These calculated values have been blurred a little, so none is exact.

For Pnma PbCl2(001) on Pnma GeSe(100), we find the approximate r2SCAN+rVV10 with HSE06 band edges ΔE$_{v}$ (PbCl$_{2}$ relative to GeSe) to be -2.5 eV.
For Bi dissolved in W at 600 K, the GB segregation free energy at the approximate r2SCAN meta-GGA level of theory is -2.55 eV.
At the approximate r2SCAN meta-GGA level, the E(1-/2-) - E$_{VBM}$ for Si on As's site next to Si on As's site in zinc-blende GaAs (F-43m) is -0.11 eV.
With approximate r2SCAN meta-GGA, the E$_{b}$ (> 0 is attractive) for (Ba$_{Hf}$–Ti$_{Hf}$)′′′ formed from Ba$_{Hf}$′′ + Ti$_{Hf}$′ for a nearest-neighbor Ba$_{Hf}$–Ti$_{Hf}$ pair in monoclinic HfO$_{2}$ (P2$_{1}$/c, no. 14) is 0.18 eV.
The approximate r2SCAN+rVV10 with HSE06 band edges prediction for the electron injection barrier of monolayer arsenene on Al(110) (remark: this method failed a lab check: a barrier's change between two contacts, against spectra) is 1.00 eV.
Property: ΔE$_{v}$ (PbBi$_{2}$Te$_{4}$ relative to GaS); system: the GaS/PbBi$_{2}$Te$_{4}$ vdW heterojunction (remark: this method failed a lab check: barrier for holes); approximate r2SCAN+rVV10 with HSE06 band edges value: 1.03 eV.
In the case of the Σ7(123) tungsten bicrystal interface with hydrogen incorporated interstitially at site 2, the segregation energy per defect from approximate r2SCAN (VASP, on a learned potential's structure, cutoff ev: 450, mesh ang: 32, semicore: True) is -0.77 eV.
When La on Hf's site next to Sc on Hf's site in monoclinic HfO2 (P21/c) (remark: the host may rearrange around La_Hf–Sc_Hf(0)) is treated with approximate r2SCAN meta-GGA, the E(0/2-) - E$_{VBM}$ is about 0.3 eV.
Approximate HSE06 + SOC | In$_{x}$Ga$_{1-x}$N (x = 0.125)/Al$_{x}$Ga$_{1-x}$N (x = 0.0625) grown on GaN(0001) (remark: this method failed a lab check: barrier for holes) | ΔE$_{v}$ (In$_{0.125}$Ga$_{0.875}$N relative to Al$_{0.0625}$Ga$_{0.9375}$N) | about 0.3 eV
In this work, the metastable E(1-/2-) - E$_{VBM}$ for a nearest-neighbor Be$_{B}$–Si$_{B}$ pair in hexagonal BN (remark: Be_B–Si_B(-2) may not be converged) at the approximate HSE06 hybrid DFT level is 4.5 eV.
For a system consisting of diffusion of interstitial Al in α-quartz SiO$_{2}$ (P3$_{2}$21, no. 154, 1+ charge state), the approximate r2SCAN meta-GGA upper bound for the barrier height of long-range 3-D migration is 2.5 eV.
With approximate r2SCAN+rVV10 with HSE06 band edges, the ΔE$_{v}$ (PtS$_{2}$ relative to SnS) for the SnS/PtS$_{2}$ vdW heterojunction (remark: this method failed a lab check: barrier for holes) is about -2.0 eV.
The approximate HSE06 hybrid DFT result for the metastable E$_{CBM}$ - E(1+/0) of Ge on La's site next to N on O's site in hexagonal La2O3 (P-3m1) is 3.31 eV.
Using approximate HSE06 hybrid DFT, we find that the interfacial segregation energy relative to bulk Al$_{0.25}$Ga$_{0.75}$As for Cu_i at the Al$_{0.25}$Ga$_{0.75}$As/GaAs(001) heterointerface (1.56·10¹⁴ at./cm²) is 0.0 eV.
